Estimated by a model fitted to DFT

## cubic GeTe(100) on top of RuSi(100)
surrogate r²SCAN+rVV10 results
interface separation energy: 1.91 J m⁻²

## Sb₂S₃(101) on top of CaS(100)
surrogate r²SCAN+rVV10 results
interface separation energy: 0.42 J m⁻²

## Pt₂Ge(10-10) on top of ThCl₄(101)
surrogate r²SCAN+rVV10 results
remark: this method failed a lab check: work of separation
interface separation energy: 0.46 J m⁻²

## ScNiBi(110) on top of CaF₂(110)
surrogate r²SCAN+rVV10 results
interface separation energy: 0.81 J m⁻²